Q: What does ML-r²SCAN and r²SCAN+rVV10 give for cesium silver bismuth chloride (Cs2AgBiCl6) [Fm-3m, No. 225]?
A: The εs is 10.0.

Q: What does ML-DFT-HSE06 give for ZrFeO3 [Pbam, No. 55]?
A: The εs is 26.5.

Q: What does ML-DFT-HSE06 give for radium carbonate (RaCO3) [R3m, No. 160]?
A: The εs is 8.2.

Q: What does ML-PBE0 give for gallium borate (GaBO3) [R-3, No. 148]?
A: The εs is 10.6.

Q: What does ML-DFT-r2SCAN give for Au3PSe4 [P-3m1]?
A: The εs is 8.9.

Task: estimate the ML-DFT-r2SCAN result for TiOSe [P4/nmm, No. 129].
Answer: εs 44.5

Task: estimate the ML-DFT-r2SCAN result for Li4Al2Ti5Ta4O25 [P1, No. 1].
Answer: εs 32.2

Task: estimate the ML-HSE06+D3 result for KPbP [P6_3mc, No. 186].
Answer: εs 12.8

Task: estimate the ML-DFT-HSE06 result for LiGaSi2O6 clinopyroxene [C2/c, No. 15].
Answer: εs 9.1

Task: estimate the ML-r²SCAN+rVV10 result for Ba3Li2Ge2Te3Se3 [P-1, No. 2].
Answer: εs 15.0

Task: estimate the ML-r²SCANh result for sodium yttrium molybdate (NaYMo2O8) [P-1, No. 2].
Answer: εs 10.7

Q: What does ML-r²SCAN+D4 give for K13I17 [C2]?
A: The εs is 6.44.

Task: estimate the ML-DFT-r2SCAN result for CaSrNb2O7 [P-1, No. 2].
Answer: εs 33.1

Task: estimate the ML-DFT-r2SCAN result for Ca2MgTiGa2O8 [P-1, No. 2].
Answer: εs 17.2

Q: What does ML-DFT-r2SCAN give for SrY6Si3B6O24F2 [P3m1, No. 156]?
A: The εs is 10.1.

Task: estimate the ML-r²SCANh result for Ca6TiS8 [Fm-3m, No. 225].
Answer: εs 13.8